Output of a DFT surrogate:

## Gd₂SnO₅(241̄) slab [C2/c, No. 15], from the bulk band edges
ML-r2SCAN+U results
E_vac − E_VBM: 6.44 eV

## Zn3TeSe2 [Imm2], (132) surface, from the bulk band edges
ML-r²SCAN results
E_vac − E_VBM: 5.61 eV

## OsSbS [P21/c], (100) surface, from the bulk band edges
ML-HSE06 results
E_vac − E_VBM: 5.29 eV

## PuZnPO [R-3m], (0001) surface, from the bulk band edges
ML-HSE06 results
E_vac − E_VBM: 4.32 eV

## NaLuRuH₆(100) slab [F4̄3m, No. 216], from the bulk band edges
ML-HSE06 results
E_vac − E_VBM: 5.77 eV

## LiCeFeN₂(100) slab [P2₁/c, No. 14], from the bulk band edges
ML-r²SCAN results
E_vac − E_VBM: 2.44 eV

## GaAl2P3 [Cc], (010) surface, from the bulk band edges
ML-HSE06 results
E_vac − E_VBM: 6.03 eV

## α-LiAB(010) slab, from the bulk band edges
ML-HSE06 results
E_vac − E_VBM: 6.52 eV

## SrAgSF(101) slab [P4/nmm, No. 129], from the bulk band edges
ML-r²SCAN results
E_vac − E_VBM: 4.54 eV

## Ba₃Pb₂O₈(0001) slab [R3̄m, No. 166], from the bulk band edges
ML-r2SCAN+U results
E_vac − E_VBM: 4.22 eV

## Ba₃HfZr₂N₆(512) slab [C2/m, No. 12], from the bulk band edges
ML-HSE06 results
E_vac − E_VBM: 2.63 eV

## Na4TiFeBr4Cl4 [Pbam], (010) surface, from the bulk band edges
ML-r2SCAN+U results
E_vac − E_VBM: 4.88 eV

## ordered Sc₀.₆In₀.₄N(100) slab [C2/m, No. 12], from the bulk band edges
ML-HSE06 results
E_vac − E_VBM: 4.54 eV

## CsNa₂BiCl₆(011̄5) slab [R3, No. 146], from the bulk band edges
ML-r2SCAN+rVV10 results
E_vac − E_VBM: 6.97 eV

## CaTl₂B₂O₇(112̄0) slab [R3m, No. 160], from the bulk band edges
ML-HSE06 results
E_vac − E_VBM: 7.21 eV

## rubidium fluorosilicate (Rb₂SiF₆) [Fm3̄m, No. 225], (111) slab, from the bulk band edges
ML-HSE06 results
E_vac − E_VBM: 9.26 eV